Neural-network predictions for real and hypothetical materials (not first-principles results).

Compound & Space group & Theory & Plasma energy [eV] \\
\hline
ZrCuZn & C2/m & ML-DFT (r2SCAN) & 4.11 \\
HfCoIrZn & F$\bar{4}$3m & ML-DFT (r2SCAN) & 2.95 \\
HfVN$_2$ & Cmcm & ML-DFT (r2SCAN) & 2.40 \\
ordered Hf$_{0.5}$Zr$_{0.5}$Nb$_7$ & Cmmm & ML-DFT (r2SCAN) & 6.21 \\
NdZnHg & P6$_3$/mmc & ML-DFT (r2SCAN) & 4.46 \\
TaCoIr$_2$ & P4/mmm & ML-DFT (r2SCAN) & 4.37 \\
Gd$_3$Ti$_4$Ru$_8$O$_3$ & Pmmm & ML-DFT (r2SCAN) & 3.30 \\
AgPd & Pmma & ML-DFT (r2SCAN) & 5.79 \\
CoIr$_3$ & Pm$\bar{3}$m & ML-DFT (r2SCAN) & 6.07 \\
Ba$_2$Y$_5$Ca$_4$ & C2/m & ML-DFT (r2SCAN) & 1.38 \\
Ba4AgZnO & Cmcm & ML-DFT (r2SCAN) & 2.05 \\
LaAg & Pnma & ML-DFT (r2SCAN) & 2.39 \\